Throughout this document, values are a machine-learned model's estimates of what the named functional would produce, not calculations or measurements. Some random noise has been added.

Property: energy of segregation (dopant at the optimal interface site minus dopant in the semiconductor); system: a single As atom replacing Si at an interface site in the Li/SiGe(110) stack (remark: an idealized interface); ML-predicted r2SCAN value: -1.5 eV.
According to ML-predicted HSE06, the E_bind for neutral defects (positive = bound) for Ge on Si's site next to Zn on Si's site in diamond cubic Si (Fd-3m) equals 0.4 eV.
Question: For Au(001) bonded to OsO2(110) with S at a dose of 3.7e14 cm^-2 in between (remark: not checked against measurements), what is the interfacial work of separation (both surfaces relaxed, impurity retained by the one that binds it more strongly) in ML-predicted r2SCAN? Answer: 0.4 J/m².
Using ML-predicted r2SCAN, we find that the segregation energy per dopant atom for the Ge-on-Si substitution where TaMoN meets Si(100) (remark: an idealized interface) is 0.11 eV.
In this work, the relaxed interfacial work of separation for the Al3Sc(111)/Al-ended Ta2AlC(0001) stack with 0.38 ML of H between the layers (remark: this method has passed no lab check, and failed one on pairs that react) at the ML-predicted r²SCAN+rVV10 level is 1.9 J/m².
Method: ML-predicted HSE06; property: sequential binding energy (energy with which the preformed neutral cluster holds one further neutral interstitial); structure: the Au interstitial held at the AlV complex in Si; value: about 4.9 eV.
Property: segregation energy per dopant atom; system: an interstitial vanadium atom at the plane of contact between Sc and Ge(111) (remark: an idealized interface); ML-predicted r2SCAN value: -2.3 eV.
We report the ML-predicted HSE06 binding energy (positive if they attract) (between neutral defects) for Ca(Ge)–Li(i) in quartz-type GeO2 as about 5.0 eV.
System: the Fe-La pair (Fe<sub>i</sub>–La<sub>Cu</sub>) in cuprite Cu<sub>2</sub>O; functional: ML-predicted HSE06; binding energy (positive if they attract) (between neutral defects): 0.99 eV.
The short answer is that the ML-predicted r2SCAN relaxed work of separation for B-ended ZrB2(0001) covered first with 2.6e14 atoms/cm² of C and then with Pb(111) (remark: not checked against measurements) is 0.6 J/m².
The relaxed work of adhesion for the interface between Al(111) and SnO2(110) containing 2.3e14 atoms/cm² of C (remark: this method failed a lab check: a work of adhesion's change between two substrates), according to ML-predicted r²SCAN+rVV10, is 1.8 J/m².
The ML-predicted r2SCAN result for the dopant segregation energy (positive if the dopant prefers the semiconductor interior to every interface site) of an interstitial Co atom at the interface that Ge(100) forms with PdSi (remark: an idealized interface) is -2.30 eV.
For the Ta(110)/AlF3(01-12) interface after the addition of 5.2 atoms/nm² of P (remark: not checked against measurements), the film-substrate work of separation (including relaxation, with the impurity remaining on the surface where it is more stable) at the ML-predicted r2SCAN level of theory is 0.43 J/m².
In this work, the binding energy (neutral pair from neutral constituents, positive if bound) for a Cu–Se defect pair (Cu_i–Se_O) in m-hafnia at the ML-predicted HSE06 level is 0.4 eV.
The value we adopt for the ML-predicted HSE06 binding energy of the complex (energy released on pairing) for neutral pair from neutral constituents of Co on La's site next to S on O's site in rhombohedral LaAlO3 (R-3c) is 1.6 eV.
Using ML-predicted HSE06, we find that the binding energy (positive if they attract) (between neutral defects) for the H–F complex (H<sub>i</sub>–F<sub>i</sub>) in gallium arsenide is 1.7 eV.
